- LaScSe₃ [C2/m, monoclinic]: ML-r2SCAN+rVV10 effective mass of a hole (m*h) 0.5 m0
- YbGdV₂O₈ [I4̄m2, tetragonal]: ML-r2SCAN effective mass of a hole (m*h) 9 m0
- cubic boron antimonide: ML-r2SCAN effective mass of a hole (m*h) 0.26 m0
- Sr₃Ni₂NbO₉ [C2, monoclinic]: ML-r2SCAN+U effective mass of a hole (m*h) 0.9 m0
- Zr₆Zn₃CuRu₂O₁₅ [P1̄, triclinic]: ML-r2SCAN effective mass of a hole (m*h) 8 m0
- YAg₃P₂S₈ [C2/c, monoclinic]: ML-r2SCAN+rVV10 effective mass of a hole (m*h) 2.2 m0
- Cs₂NaPaF₈ [I4̄m2, tetragonal]: ML-r2SCAN effective mass of a hole (m*h) 13 m0
- Co₂SnWO₆ [R3̄m, rhombohedral]: ML-r2SCAN+U effective mass of a hole (m*h) 3.1 m0
- Cs₂Co(O₂)₂ [I4̄2d, tetragonal]: ML-r2SCAN effective mass of a hole (m*h) 18 m0
- Ca₂HfO₄ [P4₂/ncm, tetragonal]: ML-r2SCAN effective mass of a hole (m*h) 4 m0
- LiTlCuCl₆ [P4̄2₁c, tetragonal]: ML-r2SCAN+rVV10 effective mass of a hole (m*h) 7 m0
- Tl₄TeIrO₆ [Pban, orthorhombic]: ML-r2SCAN+rVV10 effective mass of a hole (m*h) 2.2 m0
- Na2Cd2O3 [P21/c]: ML-r2SCAN+rVV10, averaged at 300 K average effective mass of holes 1.5 m0
- Pb₃P₂S₈ [P2₁3, cubic]: ML-r2SCAN+rVV10 effective mass of a hole (m*h) 4 m0
- Sr₂BiNO₆ [Cmc2₁, orthorhombic]: ML-r2SCAN effective mass of a hole (m*h) 5 m0
- Pr3Gd2As3O15 [P2/m]: ML-r2SCAN effective mass of a hole (m*h) 6 m0
- Cs2SnSbHCl8 [P2/m]: ML-r2SCAN+rVV10 effective mass of a hole (m*h) 1.4 m0
- NaSrAlH₆ [P1̄, triclinic]: ML-r2SCAN effective mass of a hole (m*h) 1.3 m0
- Hg2SePt2Br4 [P-1]: ML-r2SCAN+rVV10 effective mass of a hole (m*h) 1.4 m0
- V₂NbSiO₆ [P1, triclinic]: ML-r2SCAN+U effective mass of a hole (m*h) 6 m0
- Tl₂PbZrSe₄ [I4̄2m, tetragonal]: ML-r2SCAN+rVV10 effective mass of a hole (m*h) 0.5 m0
- ordered ZnTe₀.₂₅S₀.₇₅ [Pmc2₁, orthorhombic], carriers: holes: ML-HSE06 with spin-orbit coupling where it matters, averaged at 300 K, over all directions direction-averaged hole mass from HSE06 0.6 m0
- Ba₃Ni₂PtO₉ [Pnma, orthorhombic]: ML-r2SCAN+U effective mass of a hole (m*h) 7 m0
- K4CdV5O15F [P4]: ML-r2SCAN effective mass of a hole (m*h) 8 m0
- double perovskite Sr₂LuNbO₆: ML-r2SCAN effective mass of a hole (m*h) 4 m0
- Ba₃LaInS₆ [R3̄c, rhombohedral]: ML-r2SCAN+rVV10 effective mass of a hole (m*h) 2.2 m0
- Ti₃BrCl₇ [P1, triclinic]: ML-r2SCAN+U+rVV10 effective mass of a hole (m*h) 8 m0
- Sr2ErHS3 [I4mm]: ML-r2SCAN effective mass of a hole (m*h) 1.0 m0
- ZnBiH₅C₂O₅ [C2/c, monoclinic]: ML-r2SCAN+rVV10 effective mass of a hole (m*h) 3 m0
- C₁₃H₁₀Te₄O [P1̄, triclinic]: ML-r2SCAN+rVV10 effective mass of a hole (m*h) 2.1 m0
- Mg₂ZnS₂Se [Cmc2₁, orthorhombic]: ML-r2SCAN+rVV10 effective mass of a hole (m*h) 1.5 m0
- TlAg₁₅At₃Br₁₃ [P2₁/c, monoclinic]: ML-r2SCAN+rVV10 effective mass of a hole (m*h) 1.0 m0